The V_Au^{0} defect in Fe2AuSi (space group P4/mmm) (μ_Au at the Au-rich limit) was studied in ML-DFT-r2SCAN, where its defect formation energy equals 0.80 eV. The V_W^{0} defect in Mo2NbW6Os (space group P4/mmm) (μ_W at the W-rich limit) was studied in ML-DFT-r2SCAN, where its defect formation energy equals 2.81 eV. Within ML-DFT-PBEsol, the V_C^{0} defect in W5Re2C7 (space group Amm2) (μ_C at the C-rich limit) is found to have a defect formation energy of 2.53 eV. A neutral La vacancy in La3YIr8 (space group R3m) (La-rich) was studied in ML-DFT-r2SCAN, where its defect formation energy equals 2.81 eV. Within ML-DFT-r2SCAN, the V_O^{0} defect in AlYO3 (space group R3c) (μ_O at the O-rich limit) is found to have a defect formation energy of 6.98 eV. The V_O^{0} defect in SrUO4 (space group Cmmm) (μ_O at the O-rich limit) was studied in ML-DFT-r2SCAN, where its defect formation energy equals 4.32 eV. The V_Sn^{0} defect in BaZr20Nb6Sn27 (space group C2/m) (μ_Sn at the Sn-rich limit) was studied in ML-DFT-r2SCAN, where its defect formation energy equals 1.45 eV. Within ML-DFT-r2SCAN, a neutral Sc vacancy in Sc2Ru5Si3 (space group P4/mbm) (Sc-rich) is found to have a defect formation energy of 4.48 eV. Within ML-DFT-r2SCAN, the V_O^{0} defect in layered perovskite Sr2Nb2O7 (space group Cmc21) (μ_O at the O-rich limit) is found to have a defect formation energy of 5.71 eV. The V_O^{0} defect in YSc2MgO (space group P4/mmm) (μ_O at the O-rich limit) was studied in ML-DFT-r2SCAN, where its defect formation energy equals 6.93 eV. The V_Be^{0} defect in Ru2Be2Al (space group I4/mmm) (μ_Be at the Be-rich limit) was studied in ML-DFT-r2SCAN, where its defect formation energy equals 2.23 eV. Within ML-DFT-HSE06, a neutral O vacancy in TmAgSi2O6 (space group C2/c) (O-rich) is found to have a defect formation energy of 5.00 eV.